Bi2SiO5 (100) (Cmc2_1)/Ge (100) (Fd-3m) heterojunction by ML-r2SCAN+rVV10 with HSE06 band edges => VBM of Bi2SiO5 relative to Ge -3.00 eV
PtCoO2 contact on β-Ga2O3 (001) by ML-DFT-r2SCAN => interfacial energy σ 0.65 J/m²